## nickel (001) deposited on tellurium dioxide (100)
ML-r2SCAN+rVV10 with HSE06 band edges results
electron barrier: 2.1 eV

## SmAgUO5 [Pbca]
ML-DFT (r2SCAN) results
shear modulus: 40 GPa

## hafnium (0001)/1L-WS2 contact
ML-r2SCAN+rVV10 with HSE06 band edges results
remark: this method failed a lab check
electron barrier: 0.8 eV

## amorphous Fe58Ti18P17W7
ML-DFT (r2SCAN) results
remark: a learned potential made the glass
formation energy: -0.2 eV/atom

## PbSi3O8 [Cmmm]
ML-hybrid DFT (HSE06) results
predicted band gap: 2.9 eV

## dihafnium sulfide (0001) on Ni3Sn4 (100)
ML-r2SCAN+rVV10 results
remark: this method failed a lab check
work of separation: 3.8 J/m²

## I4/mmm BaO2(110) on I4/mmm Ba2HfS4(001)
ML-r2SCAN+rVV10 results
remark: this method failed a lab check
work of separation: 0.6 J/m²

## amorphous P79Ge12La9 oxide
ML-DFT (r2SCAN) results
remark: a learned potential made the glass
static dielectric constant: 6.1

## copper (001) deposited on strontium molybdate (001)
ML-r2SCAN+rVV10 with HSE06 band edges results
electron barrier: 0.8 eV

## Nb6In3Hg6S7(20-25) surface [R-3m]
ML-r2SCAN+rVV10 results
work function: 4.3 eV

## amorphous Ta57Ni43 oxide
ML-r2SCAN+rVV10 results
remark: a learned potential made the glass
density: 7.3 g/cm³

## H32C40I2BrN5 [C2/c]
ML-r2SCAN+rVV10 results
mean electron mass: 7 electron masses